Ga<sub>3</sub>N<sub>5</sub>Y<sub>4</sub> (C222) was studied in ML-r²SCAN, where its estimated band gap equals 0.00 eV. Sc2RuPdB (P4/mmm) was studied in ML-HSE, where its estimated band gap equals 0.00 eV. Fm-3m CaF<sub>2</sub> (111) on an I4/mmm Th<sub>2</sub>N<sub>2</sub>Te (101) substrate was studied in ML-r2SCAN+rVV10 with HSE06 band edges, where its valence offset (film less substrate) equals -6.40 eV. The (100) surface plane of Al<sub>5</sub>AsBa<sub>4</sub>O<sub>12</sub>Sn (I-4) was studied in ML-r²SCAN, where its surface energy equals 1.01 J/m². a-Ga<sub>20</sub>Ge<sub>39</sub>Se<sub>13</sub>Te<sub>28</sub> was studied in ML-r2SCAN+rVV10 (remark: a learned potential made the glass), where its Young's modulus equals 42.8 GPa. Within ML-r²SCAN, the (001) surface plane of BrHgMgTe (Pmma) is found to have a surface energy of 0.12 J/m². Within ML-HSE, the (110) surface plane of B<sub>4</sub>MgO<sub>7</sub> (Cmcm) (from the bulk band edges) is found to have an ionization potential of 8.09 eV. Within ML-r²SCAN, ThMo2O8 (Pbca) (at 300 K) is found to have an isotopically pure lattice thermal conductivity of 1.10 W/(m K).